Approximate values from a learned model for possibly hypothetical materials (not calculations):

* ZrSc2MnS7 (C2): ML-r²SCAN+rVV10 bandgap pressure coefficient α_P 4 meV/GPa
* LiCdCoCl6 (C2/c): ML-r²SCAN+U bandgap pressure coefficient α_P -27 meV/GPa
* HgCd4O5 (I-4): ML-DFT-r2SCAN bandgap pressure coefficient α_P -3 meV/GPa
* Ca3NaSbO6 (C2/c): ML-DFT-r2SCAN bandgap pressure coefficient α_P 61 meV/GPa
* CrGeS3 (R-3): ML-r²SCAN+rVV10 bandgap pressure coefficient α_P -28 meV/GPa
* K3YV2O8 (P-3m1): ML-DFT-r2SCAN bandgap pressure coefficient α_P 7 meV/GPa
* Ba2TiO4 (P21/c): ML-DFT-r2SCAN bandgap pressure coefficient α_P 37 meV/GPa
* NaBaRhH6 (F-43m): ML-DFT-r2SCAN bandgap pressure coefficient α_P 6 meV/GPa
* CrTe3O8 (Cm): ML-r²SCAN+U bandgap pressure coefficient α_P -13 meV/GPa
* Tc2ZnF12 (P-1): ML-r²SCAN+rVV10 bandgap pressure coefficient α_P -19 meV/GPa
* C8H9IO2 (Cmc21): ML-r²SCAN+rVV10 bandgap pressure coefficient α_P -141 meV/GPa
* Na2Sn3Ge2S9 (Pmmn): ML-r²SCAN+rVV10 bandgap pressure coefficient α_P -95 meV/GPa
* Ac2O2(SO4) (C2/c): ML-DFT-r2SCAN bandgap pressure coefficient α_P 45 meV/GPa
* LaNbO3(O2) (P21/c): ML-DFT-r2SCAN bandgap pressure coefficient α_P 2 meV/GPa
* Ag2Ca3Al2F14 (I213): ML-DFT-r2SCAN bandgap pressure coefficient α_P 5 meV/GPa
* MnZrS3 (P21/m): ML-r²SCAN+rVV10 bandgap pressure coefficient α_P -44 meV/GPa
* BaCaGa4O8 (Imm2): ML-DFT-r2SCAN bandgap pressure coefficient α_P 32 meV/GPa
* BiMoO4Cl (Pca21): ML-DFT-r2SCAN bandgap pressure coefficient α_P -73 meV/GPa
* AgCrP2C7 (P21/c): ML-r²SCAN+U bandgap pressure coefficient α_P -4 meV/GPa
* MgZn4O5 (I-4): ML-DFT-r2SCAN bandgap pressure coefficient α_P 15 meV/GPa
* Mg2NbN3 (Cmce): ML-DFT-r2SCAN bandgap pressure coefficient α_P -3 meV/GPa
* Zn2Ge3O8 (C2/m): ML-DFT-r2SCAN bandgap pressure coefficient α_P 45 meV/GPa
* AlF4 (P42/mnm): ML-r²SCAN+U+rVV10 bandgap pressure coefficient α_P 15 meV/GPa
* C4H2CoN2O5Te (P21): ML-r²SCAN+rVV10 bandgap pressure coefficient α_P -31 meV/GPa